Machine-learning estimates:

Calculations on YZr2Rh (Immm, No. 71) with ML-r²SCAN yield a predicted band gap of 0.00 eV.
Calculations on cubic indium oxide (110) with a rhombohedral thallium bismuth telluride (10-14) overlayer with ML-r²SCAN+rVV10 with HSE06 band edges yield a VBM of TlBiTe2 relative to In2O3 of 2.58 eV.
Calculations on glassy gallium-germanium-arsenic-selenium-sulfur (7 at.% Ga, 5 at.% Ge, 31 at.% As, 19 at.% Se and 38 at.% S) with an ML model of a learned potential yield a density ρ of 3.56 g/cm^3.
With ML-r²SCAN, we obtain for the (110) face of ZrNi4Ir (F-43m, No. 216) an electron work function of 4.27 eV.
With an ML model of a learned potential, we obtain for glassy Mg-Al-Si-Ti-O (cation ratio Mg:Al:Si:Ti = 52:26:14:8) a density ρ of 2.92 g/cm^3.
Calculations on Cl on S's site in CaY2S4 (Pnma) with ML-HSE06 (remark: further charges may be stable) yield a (+1/0) level relative to the valence band maximum of 2.52 eV.
With ML-HSE06, we obtain for Al2MoO5 (P1) a clamped-ion dielectric permittivity ε(∞) of 4.63.
Calculations on ordered GaSe0.5S0.5 (Amm2, No. 38) with ML-r²SCAN+rVV10 yield a bulk modulus B of 32.4 GPa.
With ML-r²SCAN+rVV10, we obtain for Cs5Sr3Br4Cl7 (P21/c, No. 14) a shear elastic modulus of 7.7 GPa.
Calculations on Rb2HfBr2F4 (I4/mmm) with ML-HSE06 yield a clamped-ion dielectric permittivity ε(∞) of 2.44.
Calculations on the (010) surface of K2Cd2O3 (P21/c) with ML-r²SCAN yield an ionization energy of 3.80 eV.
Calculations on CuV2O6 (R-3, No. 148) with ML-HSE06 yield a predicted band gap of 3.25 eV.